formula, space group, case, method, lattice thermal conductivity [W/(m K)]
As₄BeMgSi₂, I4̄, at a temperature of 300 K, ML-r2SCAN meta-GGA, 32.2
BSF, P3m1, at 300 K, ML-r2SCAN+rVV10, 18.8
zircon-type EuO₄V, -, at a temperature of 300 K, ML-r2SCAN meta-GGA, 7.0
NiSe₃Sn, Pnnm, at a temperature of 300 K, ML-r2SCAN+rVV10, 3.49
AsBaLaS, R3m, at a temperature of 300 K, ML-r2SCAN+rVV10, 6.1
Ge₃O₃₂SiZr₁₂, I4̄m2, at a temperature of 300 K, ML-r2SCAN meta-GGA, 3.58
Au₃Ga₃Sb₄, I4̄3d, at a temperature of 300 K, ML-r2SCAN+rVV10, 0.85
O₈P₂Sr₃, R3̄c, at a temperature of 300 K, ML-r2SCAN+rVV10, 1.45
AgMnTe₃Y, Cmcm, at a temperature of 300 K, ML-r2SCAN+rVV10, 0.91
NaTiAsO4, C2, at 300 K, ML-r2SCAN+U, 2.55
Li2Cd2O3, C2/m, at 300 K, ML-r2SCAN meta-GGA, 4.7
pyrochlore Er₂O₇Pt₂, -, at a temperature of 300 K, ML-r2SCAN meta-GGA, 16.5
IO₄Pb, Cmmm, at a temperature of 300 K, ML-r2SCAN+U, 2.77
Mn₂NiO₈V₂, P1̄, at a temperature of 300 K, ML-r2SCAN+U, 4.6
Cu₂S₃Si, Cmc2₁, at a temperature of 300 K, ML-r2SCAN meta-GGA, 6.1
AgBaBiCa, F4̄3m, at a temperature of 300 K, ML-r2SCAN meta-GGA, 0.73